Estimates for ideal, clean interfaces

Calculations on a NiAl(110) coating on MgF2(101) (rutile structure) with surrogate r²SCAN+rVV10 (remark: this method failed a lab check: a work of adhesion's change between two substrates) yield an interface separation energy of 0.52 J m⁻².

With surrogate r²SCAN+rVV10, we obtain for Pm-3m TiRe(110) on top of I41/amd Sn(110) a work of separation per unit area of 3.11 J m⁻².

With surrogate r²SCAN+rVV10, we obtain for Cmce Ga(111) on P6/mmm SrAg5(10-10) a work of separation per unit area of 1.75 J m⁻².

Calculations on P3221 SiO2(10-10) on top of Cmcm KCuO2(110) with surrogate r²SCAN+rVV10 yield a work of separation per unit area of 0.56 J m⁻².

With surrogate r²SCAN+rVV10, we obtain for Fd-3m Ge(110) on P21/c Ca3WO6(010) a work of separation per unit area of 1.3 J m⁻².

With surrogate r²SCAN+rVV10, we obtain for P6/mmm NbB2(10-11) on top of Fm-3m Pd(111) a work of separation per unit area of 3.84 J m⁻².

With surrogate r²SCAN+rVV10, we obtain for Pm-3m NbO(100) on top of R-3m Bi2Se3(0001) (remark: this method failed a lab check: work of separation) a work of separation per unit area of 2.43 J m⁻².

With surrogate r²SCAN+rVV10, we obtain for Fm-3m Ir(111) on top of P4/mmm MnPt(110) a work of separation per unit area of 4.62 J m⁻².

With surrogate r²SCAN+rVV10, we obtain for P63mc AlN(10-10) on top of Pna21 ZnCl2(110) a work of separation per unit area of 1.08 J m⁻².

Calculations on Pnma TiSi(110) on P63/mcm Ti5Si3(10-10) with surrogate r²SCAN+rVV10 yield a work of separation per unit area of 4.32 J m⁻².

Calculations on Fm-3m PbS(100) on top of I-42d MgGeAs2(110) with surrogate r²SCAN+rVV10 yield a work of separation per unit area of 0.66 J m⁻².

Calculations on Im-3m V(100) on top of R-3m RbTmS2(10-14) with surrogate r²SCAN+rVV10 (remark: this method failed a lab check: work of separation) yield a work of separation per unit area of 1.59 J m⁻².

With surrogate r²SCAN+rVV10, we obtain for Pm-3n V3Si(100) on Pnma Pt2Ge3(001) a work of separation per unit area of 3.15 J m⁻².

Calculations on P6/mmm LaCu2(10-10) on top of P4/mmm MnIr(110) with surrogate r²SCAN+rVV10 yield a work of separation per unit area of 3.45 J m⁻².

With surrogate r²SCAN+rVV10, we obtain for Pm-3m TmAu(100) on I4/mmm Ca4Bi2O(001) (remark: this method failed a lab check: work of separation) a work of separation per unit area of 1.26 J m⁻².

Calculations on R-3m Y2C(0001) on Pm-3n Nb3Sn(110) with surrogate r²SCAN+rVV10 yield a work of separation per unit area of 2.49 J m⁻².

Calculations on R-3m Bi2Se3(0001) on Immm Sr2PdO3(001) with surrogate r²SCAN+rVV10 yield a work of separation per unit area of 0.48 J m⁻².

With surrogate r²SCAN+rVV10, we obtain for Fm-3m Ni(111) on top of Pm-3m CsAu(110) (remark: this method failed a lab check: work of separation) a work of separation per unit area of 1.33 J m⁻².

Calculations on Cmc21 Ag2GeS3(010) on top of Fddd BaAu2P4(011) with surrogate r²SCAN+rVV10 yield a work of separation per unit area of 0.99 J m⁻².

With surrogate r²SCAN+rVV10, we obtain for Pm-3m BaNbO3(100) on top of P6/mmm VB2(10-12) a work of separation per unit area of 3.52 J m⁻².

With surrogate r²SCAN+rVV10, we obtain for La(001) on CoSi2(110) (fluorite structure) (remark: this method has passed no lab check, and failed one on pairs that react) an interface separation energy of 3.06 J m⁻².

With surrogate r²SCAN+rVV10, we obtain for Pm-3m TiRe(110) on top of Fd-3m TiW(100) [bcc (100)] a work of separation per unit area of 4.82 J m⁻².

Calculations on Co(0001) on Nb2C(01−12) (anti-CdI2 structure) with surrogate r²SCAN+rVV10 (remark: this method has passed no lab check, and failed one on pairs that react) yield an interface separation energy of 3.6 J m⁻².

With surrogate r²SCAN+rVV10, we obtain for I4/mmm SnF4(001) on top of P63mc KSnAs(10-10) a work of separation per unit area of 0.74 J m⁻².